# Approximate values from a learned model for possibly hypothetical materials (not calculations)

ML-r2SCAN+rVV10 and r2SCAN predicts that W2TcSe2S4 [P-6m2] has a Fröhlich electron-phonon coupling parameter for holes of 0.0159.
ML-r2SCAN+rVV10 and r2SCAN gives trigonal InZrSbO$_{6}$ [#163] a Fröhlich electron-phonon coupling parameter for holes of 5.3.